These calculated values have been blurred a little, so none is exact

approximate r2SCAN gives Na atom at an interstitial site with charge +1 in SiC (P63mc) (4H) a diffusion barrier (within the (0 0 1) plane) of 2.78 eV.